Crystal  Space group  Functional  me* [mₑ]
CsHg2VCl8  P-1  ML-r2SCAN+rVV10  17.4
NiSc6Br10  P-1  ML-r2SCAN+rVV10  2.58